Rough figures, taken from calculations and perturbed at random.

Within the approximate dielectric-dependent hybrid + SOC approximation, the valence band offset (β-Al0.5Ga1.5O3 relative to β-Al0.25In0.25Ga1.5O3) for β-Al0.5Ga1.5O3/β-Al0.25In0.25Ga1.5O3 on β-Ga2O3(010) (remark: this method failed a lab check: barrier for holes) takes the value about -0.04 eV.
The short answer is that the approximate HSE06 + SOC valence band offset (InP relative to GaAs0.75Sb0.25) for InP/GaAs0.75Sb0.25 on InP(110) is -0.88 eV.
Applied to the β-Ga1.75Al0.25O3/β-Al0.5In0.25Ga1.25O3 interface on β-Al0.5In0.25Ga1.25O3(010) (remark: this method failed a lab check: barrier for holes), approximate dielectric-dependent hybrid + SOC gives the valence band offset (β-Al0.25Ga1.75O3 relative to β-Al0.5In0.25Ga1.25O3) as 0.0 eV.
Within approximate HSE06 + SOC, the valence band offset (Si0.90625Sn0.09375 relative to Si0.25Ge0.75) for the Sn0.09375Si0.90625/Ge0.75Si0.25 interface on Si0.25Ge0.75(001) comes to -0.24 eV.
Using approximate HSE06 + SOC, we find that the valence band offset (Si0.625Ge0.375 relative to Si0.9375Ge0.0625) for the Ge0.375Si0.625/Ge0.0625Si0.9375 interface on Si0.9375Ge0.0625(001) is about 0.29 eV.
The value we adopt for the approximate dielectric-dependent hybrid + SOC valence band offset (β-Ga2O3 relative to β-In0.25Ga1.75O3) of the β-Ga2O3/β-Ga1.75In0.25O3 interface on β-In0.25Ga1.75O3(−201) (remark: this method failed a lab check: barrier for holes) is 0.1 eV.
Checked the approximate HSE06 + SOC valence band offset (In0.125Ga0.875As relative to GaP0.6875Sb0.3125) for In0.125Ga0.875As/GaP0.6875Sb0.3125 on GaP0.5625Sb0.4375(001) and got -0.21 eV.
What does approximate dielectric-dependent hybrid + SOC give for the valence band offset (KNbO3 relative to LaSc0.5Y0.5O3) of the KNbO3/LaY0.5Sc0.5O3 interface on LaScO3(001)? about 0.2 eV.
